Estimates, from a fitted model

# ML-estimated Debye temperature Θ_D [K]; ML-estimated enthalpy of formation [eV/atom]; ML-estimated average atomic volume [Å³/atom]
BiRuAsO: 204 -0.65 18.55
Al8YbAg4: 350 -0.20 17.43
Fe0.14Ni0.86O: 580 -1.3 9.31
Co19Cr19Au9Mn19Ir34: 349 -0.15 13.53
Mn3La2Te6: 194 -1.1 29.0
CErRe2Si: 318 -0.50 15.08
LaOs4Te12 (Im-3): 222 -0.35 25.8
CeAsOs: 244 -0.8 20.4
Ni8Cd5: 291 -0.03 14.13
Sc3Ge4Pt4: 296 -1.0 16.71
PdF5: 250 -1.2 12.90
Rb2Zn3O4: 317 -1.7 15.49
Zr3Ga: 325 -0.41 20.8
GaPd2Sn: 211 -0.60 16.36
Mn1.77Ni0.48Pd0.48Os0.27P: 332 -0.51 13.26
hexagonal Bi2NiPt (P63/mmc, No. 194): 179 -0.21 20.8